ML-r2SCAN+rVV10 and r2SCAN gives tetragonal Al2ZnB2As6 (space group I-42d) a C33 of 153 GPa.
ML-r2SCAN+U predicts that monoclinic SrTiF5 (space group C2/c) has a B/G ratio of 2.89.
ML-r2SCAN meta-GGA gives monoclinic Co2In6Ru (space group C2/m) a product of electrical resistivity ρ and carrier mean free path λ of 24.9 ×10⁻¹⁶ Ω m².
ML-r2SCAN meta-GGA predicts that orthorhombic Mg9CoSn2GeRh4 (space group Pmmm) has a reflectance (λ = 650 nm) of 60.2 %.